Estimated by a model fitted to DFT

When the 0 state of interstitial Co in ZnO (P63mc) (wurtzite) is calculated with estimated HSE06, the rate-limiting migration barrier is 0.5 eV.

When the Na-on-Sn substitution with Zr occupying one Sn site as its nearest neighbour in alpha-SnO (P4/nmm) is calculated with estimated HSE06, the stabilization energy of the pair in Na_Sn(-1) + Zr_Sn(0) → Na_Sn–Zr_Sn(-1) is 0.01 eV.

We ran estimated HSE06 on the 1NN complex of a single Y atom replacing Mo with substitutional Mo on the S site in molybdenite (MoS2) (P63/mmc) and found that its binding energy for E_F pinned at the valence band's top is 1.13 eV.

We ran estimated r2SCAN on diffusing Fe interstitials in charge state 0 in LiTaO3 (rhombohedral) and found that its migration barrier is 0.79 eV.

We ran estimated HSE06 on substitutional Zn on the Ca site and one Be atom in an interstitial position side by side in CaF2 (Fm-3m) and found that its binding energy in the neutral charge state is 1.61 eV.

We ran ML-estimated HSE06 on the +1 state of F on interstitial sites in TiO2 (rutile) and found that its energy barrier for diffusion (excluding formation) is 1.93 eV.

When interstitial vanadium diffusion in bulk 2H-WS$_{2}$ (+2 charge state) is calculated with surrogate hybrid DFT (HSE06), the migration barrier is 1.5 eV.

We ran ML-HSE06 on the C vacancy beside B on the C site in cubic diamond (C) and found that its binding energy of the -2 complex is 1.28 eV.

We ran ML-predicted HSE06 on a N_O substitution next to selenium at an oxygen site in o-HfO2 (Pca21) and found that its energy lowering upon pairing, N_O(+1) + Se_O(0) → N_O–Se_O(+1) is 1.58 eV.

When the nearest-neighbour configuration of one C atom in an interstitial position and Zr substituting for Al in θ-Al2O3 is calculated with ML-HSE06, the energy lowering upon pairing, Zr_Al(+1) + C_i(0) → Zr_Al–C_i(+1) is 0.6 eV.

We ran ML-HSE06 on a complex of the K_i defect and interstitial N at nearest-neighbour separation in wurtzite GaN and found that its binding energy, neutral complex from neutral partners is 1.79 eV.

When a complex of substitutional C on the N sublattice and Ca at a Si site in orthorhombic Si2N2O is calculated with estimated HSE06, the energy lowering upon pairing, C_N(+1) + Ca_Si(+1) → C_N–Ca_Si(+2) is 2.2 eV.

We ran estimated HSE06 on Sb on Ge's site next to interstitial Li in rutile GeO2 (remark: shallow levels aren't counted) and found that its transition level above valence band (+2/0) is 3.65 eV.

When an extra, interstitial hydrogen atom paired with an extra, interstitial nitrogen atom in w-AlN is calculated with ML-predicted HSE06, the binding energy of the complex formed via H_i(-1) + N_i(-3) → H_i–N_i(-4) is -0.71 eV.

When the Zr_Sc-Fe_i complex in bixbyite Sc2O3 is calculated with ML-estimated HSE06, the pair binding energy (Zr_Sc(0) + Fe_i(0) → Zr_Sc–Fe_i(0)) is 0.49 eV.

We ran surrogate HSE06 on a pair made of a silicon-for-oxygen substitution and a vanadium interstitial defect in β-gallium sesquioxide (remark: shallow levels aren't counted) and found that its transition level above valence band (+2/+1) is 2.38 eV.